Estimated by a model fitted to DFT

With ML-HSE06 hybrid DFT, we obtain for a complex of a Mg dopant on a C site and a Se dopant on a Si site in 4H-SiC (remark: shallow levels aren't counted) a charge-state transition level (0/−1) referenced to the VBM of 2.97 eV.

With surrogate HSE06 hybrid DFT, we obtain for a complex of a F dopant on a Si site and Mn in an interstitial position in zinc-blende SiGe (modeled as an ordered alloy) (remark: shallow levels aren't counted) a charge-state transition level (+1/0) referenced to the VBM of 0.46 eV.

With ML-HSE06 hybrid DFT, we obtain for a complex of a Lu dopant on an In site and an Y dopant on a Ga site in InGaZnO₄ (indium gallium zinc oxide) [P2/m, monoclinic] (modeled as an ordered alloy) (remark: shallow levels aren't counted) a charge-state transition level (+1/0) referenced to the VBM of 0.13 eV.

Calculations on a complex of a Na dopant on a Hf site and Co in an interstitial position in polar orthorhombic HfO₂ [Pca2₁, orthorhombic] with estimated HSE06 hybrid DFT (remark: shallow levels aren't counted) yield a charge-state transition level (+2/0) referenced to the VBM of 0.92 eV.

With estimated HSE06 hybrid DFT, we obtain for a complex of a C dopant on a Ga site and a Ti dopant on a Ga site in alpha-GaN (remark: shallow levels aren't counted) a charge-state transition level (+2/+1) referenced to the VBM of 2.43 eV.

Calculations on Sn on Ca's site next to interstitial F in CaF2 [Fm-3m] with ML-HSE06 hybrid DFT (remark: shallow levels aren't counted) yield a charge-state transition level (+2/+1) referenced to the VBM of 0.69 eV.

With ML-predicted HSE06 hybrid DFT, we obtain for a complex of a Mn dopant on a Zr site and Cu in an interstitial position in HfZrO₄ (hafnium zirconium oxide) [Pc, monoclinic] (modeled as an ordered alloy) (remark: shallow levels aren't counted) a charge-state transition level (0/−1) referenced to the VBM of 2.98 eV.

Calculations on a complex of a monovacancy and C in an interstitial position in diamond cubic Si [Fd3̄m, cubic] with ML-predicted HSE06 hybrid DFT (remark: shallow levels aren't counted) yield a charge-state transition level (+1/0) referenced to the VBM of 0.27 eV.